Estimated by a model fitted to DFT

Calculations on a pair made of a Si-site vacancy and Nb at the Si position in low quartz (silicon dioxide) with ML-predicted HSE yield an E_b (isolated defects minus complex) for Nb(Si)^{•} + V(Si)′′ → (Nb(Si)-V(Si))′ of 4.74 eV.